Surrogate-model predictions

Compound, Symmetry, System, Functional, Remark, Result
monoclinic hafnium oxide, #14, Li–Ni complex (Liᵢ–Niᵢ), surrogate HSE, shallow levels aren't counted, (+/0) thermodynamic transition level below the conduction band edge 0.68 eV
4H-SiC, P63mc, Cl on C's site next to interstitial Li, ML-HSE, shallow levels aren't counted, (+/0) thermodynamic transition level below the conduction band edge 0.72 eV
MgO, Fm-3m, F on O's site next to interstitial Cl, ML-estimated HSE, shallow levels aren't counted, (+/0) thermodynamic transition level below the conduction band edge 3.24 eV
wurtzite GaN, P63mc, Nb on Ga's site next to interstitial F, ML-estimated HSE, shallow levels aren't counted, (0/-) thermodynamic transition level below the conduction band edge 0.13 eV
wurtzite aluminum nitride, -, B–Cr complex (B_Al–Crᵢ), ML-HSE, shallow levels aren't counted, (0/-) thermodynamic transition level below the conduction band edge 0.22 eV
sinoite (disilicon dinitride oxide), -, Be–Ge complex (Be_Si–Ge_Si), ML-HSE, shallow levels aren't counted, (0/-) thermodynamic transition level below the conduction band edge 5.58 eV
m-zirconia, -, Ba–Ca complex (Ba_Zr–Ca_Zr), ML-estimated HSE, shallow levels aren't counted, (0/2-) thermodynamic transition level below the conduction band edge 3.68 eV